Rough figures, taken from calculations and perturbed at random

| Crystal | Symmetry | System | Method | Remark | Association energy (positive means attraction) for Sc_Hf⁰ + Y_Hf⁰ -> (Sc_Hf–Y_Hf)⁰ [eV] |
|---|---|---|---|---|---|
| orthorhombic HfO2 | Pca21 | Sc-Y pair (Sc_Hf–Y_Hf) | approximate HSE06 hybrid DFT | the host may rearrange around Sc_Hf–Y_Hf(0) | 0.79 |